Calculated results with some random noise added

We ran approximate HSE06 on the S-on-Si substitution adjacent to interstitial F in diamond cubic Si and found that its binding energy for E_F pinned at the valence band's top is 0.65 eV.